* monoclinic Lu2GaGe3F21 (P21, no. 4): ML-r²SCAN estimated band-gap energy 6.50 eV